VB₂/β-Ga₂O₃(-201) contact; ML-r²SCAN with HSE06 band edges (remark: this method failed a lab check); n-type Schottky barrier: -0.08 eV
HfSi(110) on HgCdTe₂(100) [zincblende (110)]; ML-r²SCAN+rVV10 with HSE06 band edges (remark: this method failed a lab check); n-type Schottky barrier: -0.30 eV
P21/m HfTe3(001) on P21/c ZrO2(111); ML-r²SCAN+rVV10 with HSE06 band edges (remark: this method failed a lab check); n-type Schottky barrier: 2.69 eV
hexagonal IrCa₃N₃ (space group P6₃/m, #176); ML-r2SCAN meta-GGA; plasma energy ħω_p: 1.52 eV
YZnPdPt (space group F-43m); ML-r2SCAN meta-GGA; plasma energy ħω_p: 6.36 eV
Fe(100) on Cs₂O(0001); ML-r²SCAN+rVV10 with HSE06 band edges (remark: this method failed a lab check); n-type Schottky barrier: 1.61 eV
orthorhombic Mo₁₅K₂Te₃₂ (space group Ccce, #68); ML-r2SCAN meta-GGA; predicted E_g: 0.50 eV
interface between Cu(001) and La-ended La₂SiO₅(010) (X1 oxyorthosilicate structure); ML-r²SCAN+rVV10 with HSE06 band edges; n-type Schottky barrier: 2.33 eV
crystalline Al on top of amorphous ZrO₂, with 4.5 interfacial O atoms per nm²; ML-r2SCAN meta-GGA (remark: a learned potential made the glass; this method failed a lab check); Φ_m,eff: 3.53 eV
monoclinic Bi₅Sr₃O₁₂ (space group C2/c, #15); ML-r2SCAN meta-GGA; formation energy from the elements: -1.75 eV atom⁻¹
WB(001) on NaI(100); ML-r²SCAN+rVV10 with HSE06 band edges (remark: this method failed a lab check); n-type Schottky barrier: 1.96 eV
Al₁₅.₅La₁₁.₃Hf₉.₅Ti₁.₅O₆₂.₂ glass; ML-r²SCAN with HSE06's shift (remark: a learned potential made the glass; this method failed a lab check); predicted Tauc gap: 4.85 eV
P4/nmm CaHI(001) on P63/mmc AgAlO2(10-10); ML-r²SCAN+rVV10 with HSE06 band edges; valence band offset (CaHI relative to AgAlO₂): -0.18 eV
LaAl0.5Lu0.5O3/NaTa0.5Sb0.5O3 on NdScO3(001); an ML model of a dielectric-dependent hybrid + spin-orbit coupling (remark: this method failed a lab check); valence band offset (LaAl₀.₅Lu₀.₅O₃ relative to NaTa₀.₅Sb₀.₅O₃): 0.55 eV
(112) tetragonal PdIrMo₂ surface (space group I4/mmm, #139); ML-RPBE; nitrogen adsorption energy calculated with the RPBE functional: -1.07 eV
triclinic Cu₃N₂O₈ (space group P-1, #2); ML-r²SCAN and HSE06; high-frequency dielectric constant ε_∞: 3.36
hafnium-germanium glass (72 at.% Hf and 28 at.% Ge); ML-r²SCAN+rVV10 (remark: a learned potential made the glass); modulus of elasticity: 123 GPa
Ta₂₀.₆Ge₆.₃Ti₃O₇₀.₁ glass; ML-r²SCAN+rVV10 (remark: a learned potential made the glass); formation energy E_f: -2.80 eV atom⁻¹
tetragonal Hg₂PbS₂I₂ (space group P4/mbm, #127); ML-r²SCAN+rVV10; modulus of elasticity in shear: 13.1 GPa
Fm-3m MgS(100) on I-42d CuGaS2(101); ML-r²SCAN+rVV10 with HSE06 band edges; valence band offset (MgS relative to CuGaS₂): -1.04 eV
Zr2ScSb3 (space group P-4m2), (001) surface; ML-RPBE; energy of adsorption of CO (GGA-RPBE): -0.63 eV
PtSi/3C-SiC(001) contact; ML-r²SCAN with HSE06 band edges (remark: this method failed a lab check); n-type Schottky barrier: 0.60 eV
rhombohedral InYLa₂O (space group R-3m, #166); ML-r2SCAN meta-GGA; K_0: 69 GPa
(22-1) monoclinic LuYSi₂ surface (space group C2/c, #15); ML-r2SCAN meta-GGA; surface energy per unit area: 1.17 J/m2